These calculated values have been blurred a little, so none is exact.

Here the activation energy of diffusion for migration of the Sn_W–Va_W pair in bcc wolfram (Im-3m) is given by approximate DFT (r2SCAN) as 5.7 eV.
What does approximate DFT (r2SCAN) give for the activation energy of diffusion of migration of the Mg_Mo–Va_Mo pair in bcc molybdenum (Im-3m)? 4.64 eV.
Based on approximate DFT (r2SCAN), the activation energy of diffusion for Cu migration by the vacancy mechanism in Mo (Im-3m, bcc, on Mo's site, paired with a vacancy of Mo) is estimated at 4.60 eV.
For reference, the approximate DFT (r2SCAN) activation energy of diffusion for migration of the Ti_Co–Va_Co pair in hcp cobalt metal (P63/mmc) is about 2.52 eV.
The table lists the approximate DFT (r2SCAN) activation energy of diffusion for migration of the Zn_Ru–Va_Ru pair in hcp elemental ruthenium (P63/mmc) as 4.82 eV.
The short answer is that the approximate DFT (r2SCAN) activation energy of diffusion for migration of the Mg_Co–Va_Co pair in hcp cobalt metal (P63/mmc) is 3.00 eV.
Here the activation energy of diffusion for Ag migration by the vacancy mechanism in Ir (Fm-3m, fcc, on Ir's site, paired with a vacancy of Ir) is given by approximate DFT (r2SCAN) as about 3.61 eV.
Density functional theory with approximate DFT (r2SCAN) puts the activation energy of diffusion for migration of the Zn_Co–Va_Co pair in hcp cobalt metal (P63/mmc) at 2.09 eV.
If approximate DFT (r2SCAN) is used for migration of the Re_Ag–Va_Ag pair in fcc metallic silver (Fm-3m) (remark: The lowest form has the vacancy as far from the guest as the definition allows, so they may repel, and be kept together only by the definition), the resulting activation energy of diffusion is about 1.53 eV.
